Machine-learning estimates, not calculations

Compound	Space group	Case	Theory	Migration barrier [eV]
lanthanum aluminate (LaAlO3)	R-3c, No. 167	interstitial nitrogen diffusion, rhombohedral, -3 charge state	surrogate HSE06	1.66
C	Fd-3m	Co migration by the vacancy mechanism, diamond-cubic, on C's site, paired with a vacancy of C, charge +1	ML-r²SCAN	8.07